| crystal | space group | system | method | remark | result |
|---|---|---|---|---|---|
| Ga3 In1 S5 | P21 | - | ML-hybrid DFT (HSE06) | - | predicted band-gap energy 2.96 eV |
| Ca2In3Si3Sn2 | Imm2 | - | ML-DFT (r2SCAN) | - | shear modulus G 19.3 GPa |
| Ca5MnP4 | Cm | interstitial Ca | ML-hybrid DFT (HSE06) | further charges may be stable | trap level E_t − E_v (+/0) 1.70 eV |
| Bi2NbO5Cl | P-1 | at 300 K | ML-DFT (r2SCAN) | - | phonon thermal conductivity of the isotopically pure crystal 1.79 W/m-K |
| ordered Mg1.5Hg0.5Ag | P-3m1 | - | ML-DFT (r2SCAN) | - | bulk elastic modulus 67 GPa |
| a-Ta0.9Pr0.1O2.4/Si interface | - | - | ML-r2SCAN with hybrid band edges | a learned potential made the glass; this method failed a lab check; 4f levels left out | conduction band offset of Ta0.9Pr0.1O2.4 with respect to Si 0.73 eV |
| In2 N1 Zr6 | P4/mmm | - | ML-DFT (r2SCAN) | - | predicted band-gap energy 0.00 eV |
| Pm-3m VRh3(100) on Fm-3m MgSe(100) | - | - | ML-r2SCAN+rVV10 | this method failed a lab check | work of separation (WoS) 1.93 J m⁻² |